# ML estimates (not calculations)

ML-r2SCAN+rVV10 predicts that KMgH3(110) on TiSi2(010) [Cmcm] (remark: this method failed a lab check) has a work of separation of 1.7 J/m². ML-r2SCAN+rVV10 predicts that Ba3SnO(100) on BaCu4S3(010) (remark: this method failed a lab check) has a work of separation of 1.2 J/m². ML-r2SCAN+rVV10 gives SnF4(001) on InGaAs2(100) [zincblende (110)], lattice match 4 (remark: this method failed a lab check) a work of separation of 0.4 J/m². ML-r2SCAN+rVV10 gives WN(10-10) on AgScO2(01-12), lattice match 2 (remark: this method failed a lab check) a work of separation of 1.3 J/m². ML-r2SCAN+rVV10 predicts that P42/mnm SnO2(110) on F-43m ScAuSn(110) (remark: this method failed a lab check) has a work of separation of 2.2 J/m². ML-r2SCAN+rVV10 gives WC(10-11) on FeRh(110) (remark: this method failed a lab check) a work of separation of 4.4 J/m². ML-r2SCAN+rVV10 predicts that cubic CdS(110) on ZrS3(001) (remark: this method failed a lab check) has a work of separation of 0.2 J/m². ML-r2SCAN+rVV10 gives Pt2Si(100) on YCuS2(100) (remark: this method failed a lab check) a work of separation of 1.1 J/m². ML-r2SCAN+rVV10 gives Pnma Pd3B(001) on Fm-3m BaS(100) (remark: this method failed a lab check) a work of separation of 1.2 J/m². ML-r2SCAN+rVV10 gives Fm-3m Pt(100) on Fm-3m Cs2SnCl6(110) (remark: this method failed a lab check) a work of separation of 0.6 J/m². ML-r2SCAN+rVV10 gives BaSe(100) on 4H SiC(0001)B, lattice match 2 (remark: this method failed a lab check) a work of separation of 1.3 J/m². ML-r2SCAN+rVV10 gives β-Co(100) on BaAgP(10-10) (remark: this method failed a lab check) a work of separation of 1.7 J/m².